A fitted model's guesses

According to ML-r2SCAN+rVV10, an Y (0001) contact to TiS$_3$ monolayer has an unrelaxed W$_{sep}$ of 6.1 J/m^2. According to ML-r2SCAN with HSE06 band edges, a RuAl/β-Ga$_2$O$_3$ (010) Schottky contact (remark: this method failed a lab check) has an E$_c$ − E$_F$ at the interface of 0.3 eV.